orthorhombic Sr2In2O5 [Ima2], Sr vacancy hopping, ion charge: 2, path: the easiest
functional: ML-r2SCAN on a learned potential's paths
migration barrier: 1.60 eV

triclinic HgSrI4 [P-1], (0 1 1) surface
functional: ML-r2SCAN+rVV10
surface energy: 0.17 J/m2

SrPb(CO3)2 [R-3], (10-14) surface
functional: ML-r²SCAN
ionization potential: 5.93 eV

cubic Sc2TiAl [Fm-3m]
functional: ML-r²SCAN
estimated band gap: 0.00 eV

monoclinic AgTiO(AsO4) [C2/c], (1 1 1) surface
functional: ML-r2SCAN+U
surface energy: 0.74 J/m2

orthorhombic NaSrHgBi [Amm2]
functional: ML-r2SCAN+rVV10
formation energy: -0.65 eV/atom

cubic Zr3GaC [Pm-3m]
functional: ML-r2SCAN, quasi-harmonic to first order
mean linear thermal expansion at 300 K by r2SCAN: 6.5 10⁻⁶/K

film of Pnma TiB(001) on P2/c YTaO4(001)
functional: ML-r2SCAN+rVV10
remark: this method failed a lab check
work of separation: 2.54 J/m²

amorphous Co81Si19 oxide
functional: ML-r2SCAN with HSE06's shift
remark: a learned potential made the glass; this method failed a lab check
estimated Tauc gap: 3.83 eV

GaN(0001) contacted by ZrSi2
functional: ML-r²SCAN
interface energy: 0.62 J/m²

amorphous Si53Al25Ta16Y6 oxynitride with 39% N
functional: ML-r²SCAN
remark: a learned potential made the glass
formation energy: -2.21 eV/atom

Ru in Ti at 800 K
functional: ML-r²SCAN
free energy of segregation to grain boundaries: -0.53 eV

tetragonal Ca2PdIn8 [P4/mmm]
functional: ML-r²SCAN
estimated band gap: 0.00 eV

rhombohedral Rb4TaNb3O12 [R3]
functional: ML-HSE06
remark: without LO-TO splitting
highest zone-center phonon: 913 cm-1

orthorhombic Cu2NbO4F [Pma2]
functional: ML-r²SCAN
electronic permittivity by r2SCAN: 5.24

monoclinic dibarium silicate (Ba2SiO4) [P21/c], at 300 kelvin
functional: ML-r²SCAN
isotopically pure lattice thermal conductivity: 1.20 W/(m K)

monoclinic Sm3Cu8Hg4SbS16 [P2], V_S
functional: ML-DD-RSH-CAM
remark: further charges may be stable; 4f levels left out
transition level above valence band (0/-1): 1.56 eV

AuCdIn [R-3m], (0001) surface
functional: ML-r²SCAN
work function: 3.96 eV

trigonal RaMgF4 [P321], (10-11) surface, from the bulk band edges
functional: ML-r²SCAN
ionization potential: 8.53 eV

hexagonal TiAuIn [P63mc]
functional: ML-r²SCAN
shear modulus: 45.1 GPa

orthorhombic CuSn2O5 [Cmcm], Br_O
functional: ML-r2SCAN with HSE06 band edges
remark: further charges may be stable
transition level above valence band (+1/0): 2.42 eV

trigonal SrGeTeO6 [P312], Te_Ge, in the growth regime where the defect forms most readily
functional: ML-r2SCAN with HSE06 band edges
remark: further charges may be stable
formation energy with Fermi level in mid gap: 0.42 eV

tetragonal Mg3GeO5 [P4/nbm]
functional: ML-HSE06
formation energy: -2.42 eV/atom

Si18.7In16.1Zn1.8O63.4 glass
functional: ML-r²SCAN
remark: a learned potential made the glass
static dielectric constant: 8.9

film of P63/mmc V2GaC(0001) on R-3 CrGeTe3(0001)
functional: ML-r2SCAN+rVV10
remark: this method failed a lab check
work of separation: 2.34 J/m²

trigonal Sr2Bi2Te5 [P-3m1]
functional: ML-r²SCAN
electronic permittivity by r2SCAN: 11.8

ZnCd3Te4 [Amm2]
functional: ML-r2SCAN and r2SCAN+rVV10
static dielectric constant: 10.4

Mg2CuAu2 [C2/m]
functional: ML-r²SCAN
bulk modulus: 96 GPa

crystalline NbTaC2 gate electrode on amorphous SiO2
functional: ML-r²SCAN
remark: a learned potential made the glass; this method failed a lab check
effective work function: 4.00 eV

Mg4Zn6Ga5Ag5Te20 [I-42m]
functional: ML-r²SCAN
electronic permittivity: 8.0

trigonal ZnAl2Si2O8 [P-3c1], at 300 kelvin
functional: ML-r²SCAN
isotopically pure lattice thermal conductivity: 7.2 W/(m K)

monoclinic zirconium(IV) molybdate (ZrMo2O8) [C2/m], Cu_i, in the growth regime where the defect forms most readily
functional: ML-r2SCAN+rVV10 with HSE06 band edges
remark: further charges may be stable
formation energy with Fermi level in mid gap: -0.32 eV